Surrogate-model predictions

Calculations on the Cd-N pair (Cd_Hf–Nᵢ) in monoclinic hafnium oxide with ML-predicted hybrid DFT (HSE06) yield an association energy (positive means attraction) for neutral pair from neutral constituents of 4.09 eV.
With ML-hybrid DFT (HSE06), we obtain for the Fe-Mg pair (Fe_In–Mg_In) in CuAu-I ordered In₀.₅Ga₀.₅As [P-4m2, #115] (alloy in an ordered configuration) an association energy (positive means attraction) for Fermi level at the valence band maximum of 0.14 eV.
Calculations on a defect pair of a substitutional As dopant and vanadium at an interstitial site in Si (silicon) with estimated hybrid DFT (HSE06) yield an association energy (positive means attraction) for neutral pair from neutral constituents of 0.49 eV.
Calculations on the Ga-N pair (Ga_Si–Nᵢ) in 4H-silicon carbide with ML-predicted hybrid DFT (HSE06) (remark: shallow levels aren't counted) yield a (0/+) level relative to the valence band maximum of 0.53 eV.
With ML-predicted hybrid DFT (HSE06), we obtain for the As-Y pair (As_N–Y_Al) in AlN (aluminum nitride) an association energy (positive means attraction) for As_N⁰ + Y_Al⁰ ⇌ (As_N–Y_Al)⁰ of -0.19 eV.
With ML-estimated hybrid DFT (HSE06), we obtain for C on Si's site next to interstitial vanadium (V, which isn't a vacancy) in alpha-quartz SiO2 [P3221] an association energy (positive means attraction) for C_Si⁰ + vanadiumᵢ²⁺ ⇌ (C_Si–vanadiumᵢ)²⁺ of 1.26 eV.
With ML-estimated hybrid DFT (HSE06), we obtain for B on C's site next to Sb on C's site in C [Fd-3m] an association energy (positive means attraction) for B_C⁻ + Sb_C⁺ + h⁺ ⇌ (B_C–Sb_C)⁺ of 1.6 eV.
With ML-estimated hybrid DFT (HSE06), we obtain for the Hf-Ti pair (Hf_W–Ti_W) in 2H-tungsten disulfide an association energy (positive means attraction) for Fermi level at the valence band maximum of 0.1 eV.
Calculations on the vacancy-Cr pair (Va_O–Crᵢ) in InGaZnO₄ (IGZO) [P2/m, #10] (alloy in an ordered configuration) with estimated hybrid DFT (HSE06) yield an association energy (positive means attraction) for Va_O²⁺ + Crᵢ²⁺ ⇌ (Va_O–Crᵢ)⁴⁺ of -0.75 eV.
Calculations on the As-Y pair (As_O–Y_Al) in alpha-alumina [R-3c, #167] with ML-hybrid DFT (HSE06) (remark: shallow levels aren't counted) yield a (+/2+) level's depth below the conduction band minimum of 6.17 eV.
Calculations on the Lu-N pair (Lu_Hf–Nᵢ) in ordered Hf₀.₅Zr₀.₅O₂ [Pc, #7] (alloy in an ordered configuration) with ML-estimated hybrid DFT (HSE06) (remark: shallow levels aren't counted) yield a (2+/3+) level relative to the valence band maximum of 0.67 eV.
Calculations on diffusion of interstitial Si in ZnO (zinc oxide) (charge state +2) with ML-DFT (r2SCAN) yield a migration barrier of 0.97 eV.
With estimated hybrid DFT (HSE06), we obtain for the vacancy-vacancy pair (Va_Zr–Va_Zr) in baddeleyite (zirconia) an association energy (positive means attraction) for Va_Zr⁴⁻ + Va_Zr⁴⁻ ⇌ (Va_Zr–Va_Zr)⁸⁻ of -1.56 eV.
Calculations on diffusion of interstitial Ti in tetragonal tin monoxide (charge state 0) with ML-estimated DFT (r2SCAN) yield a migration barrier of 1.11 eV.
Calculations on the K-Ti pair (K_Mg–Ti_Mg) in MgO (magnesium oxide) with estimated hybrid DFT (HSE06) (remark: shallow levels aren't counted) yield a (-/0) level relative to the valence band maximum of 5.42 eV.
With ML-hybrid DFT (HSE06), we obtain for the Li-Na pair (Li_Ga–Na_Ga) in beta-gallium oxide an association energy (positive means attraction) for Fermi level at the host's own trapped hole's level of 1.62 eV.